formula, functional, free energy of segregation to grain boundaries [eV]
beryllium in rhodium at 600 K, ML-DFT-r2SCAN, -0.59
indium in iridium at 600 K, ML-DFT-r2SCAN, -0.80
Ti in Co at 750 K, ML-DFT-r2SCAN, -0.35
beryllium in copper at 900 K, ML-DFT-r2SCAN, -0.39